Estimates from a network trained on simulations (not first-principles results)

When RhLiK₂F₆ in Fm3̄m is calculated with ML-r2SCAN, the splitting between the lowest and second-lowest conduction bands is 0.2 eV.
We ran ML-r²SCAN+rVV10 on SnIn₂Er₃Se₅ in C2/m and found that its V/N is 27 Å3/atom.